Surrogate-model predictions

At the surrogate r2SCAN+rVV10 level, Pnma IrSi(101) on I-42d CuGaS2(110) (remark: this method failed a lab check: work of separation) shows a separation work of 1.23 J m⁻².
According to surrogate r2SCAN+rVV10, C(0001) (P63/mmc) deposited on Bi(0001) (R-3m) has a separation work of 0.34 J m⁻².
According to surrogate r2SCAN+rVV10, Sm(0001) (P63/mmc) deposited on Sb2Te2Se(0001) (R-3m) (remark: this method failed a lab check: work of separation) has a separation work of 1.68 J m⁻².
According to surrogate r2SCAN+rVV10, the N-ended ε-TaN-structured TaN(11−21)–Sr(001) interface (remark: this method has passed no lab check, and failed one on pairs that react) has an ideal work of separation (W_sep) of 2.21 J m⁻².
At the surrogate r2SCAN+rVV10 level, Ru(10-11) (P63/mmc) deposited on Ca2SnO4(101) (Pbam) (remark: this method failed a lab check: work of separation) shows a separation work of 1.54 J m⁻².
According to surrogate r2SCAN+rVV10, Hf(0001) on Mo-ended Mo3Si(001) (A15 structure) (remark: this method has passed no lab check, and failed one on pairs that react) has an ideal work of separation (W_sep) of 4.2 J m⁻².
According to surrogate r2SCAN+rVV10, Zr(10-11) (P63/mmc) deposited on Ta5Si3(101) (I4/mcm) has a separation work of 4.31 J m⁻².
According to surrogate r2SCAN+rVV10, Fe3Si(111) (Fm-3m) deposited on TaSb2(001) (C2/m) has a separation work of 3.88 J m⁻².
At the surrogate r2SCAN+rVV10 level, R-3m B6P(10-11) on Fm-3m K2Pt(110) shows a separation work of 2.12 J m⁻².
At the surrogate r2SCAN+rVV10 level, NbSi2(10-10) (P6222) deposited on Ru(10-10) (P63/mmc) shows a separation work of 4.78 J m⁻².
According to surrogate r2SCAN+rVV10, Lu(10-10) (P63/mmc) deposited on ZrNi3(0001) (P63/mmc) has a separation work of 3.66 J m⁻².
At the surrogate r2SCAN+rVV10 level, I4/mmm TaNi2(001) on P63/mmc Zr(10-11) shows a separation work of 4.59 J m⁻².
At the surrogate r2SCAN+rVV10 level, LuS(100) (Fm-3m) deposited on ZrSi(111) (Cmcm) shows a separation work of 1.49 J m⁻².
According to surrogate r2SCAN+rVV10, LiPb(01-12) (R-3m) deposited on Mo3Te4(10-11) (R-3) has a separation work of 0.89 J m⁻².
At the surrogate r2SCAN+rVV10 level, Bi3Se4(0001) (R-3m) deposited on GeS(100) (Pnma) (remark: this method failed a lab check: work of separation) shows a separation work of 0.28 J m⁻².
According to surrogate r2SCAN+rVV10, I4/mmm ZrAl3(001) on I4/mcm Cr5B3(112) has a separation work of 3.95 J m⁻².
At the surrogate r2SCAN+rVV10 level, MoC(11-20) (P-6m2) deposited on SrNb4O6(001) (P4/mmm) shows a separation work of 1.8 J m⁻².
According to surrogate r2SCAN+rVV10, LaRu2(111) (Fd-3m) deposited on YPtSb(100) (F-43m) (remark: this method failed a lab check: work of separation) has a separation work of 2.21 J m⁻².
At the surrogate r2SCAN+rVV10 level, the MgCO3(10−14)–Os(0001) interface (remark: this method failed a lab check: a work of adhesion's change between two substrates) shows an ideal work of separation (W_sep) of 0.65 J m⁻².
According to surrogate r2SCAN+rVV10, TaN(100) (Fm-3m) deposited on BaAg5(0001) (P6/mmm) has a separation work of 1.46 J m⁻².
At the surrogate r2SCAN+rVV10 level, YSi2(11-20) (P6/mmm) deposited on Sr3GeO(100) (Pnma) (remark: this method failed a lab check: work of separation) shows a separation work of 0.9 J m⁻².
According to surrogate r2SCAN+rVV10, MoP(10-11) (P-6m2) deposited on TiRe(110) (Pm-3m) has a separation work of 5.03 J m⁻².
At the surrogate r2SCAN+rVV10 level, Im-3m Mo(110) on F-43m ZrCoBi(110) (remark: this method failed a lab check: work of separation) shows a separation work of 3.93 J m⁻².
At the surrogate r2SCAN+rVV10 level, Bi2GeO5(100) (Cmc21) deposited on LiF(100) (Fm-3m) shows a separation work of 0.53 J m⁻².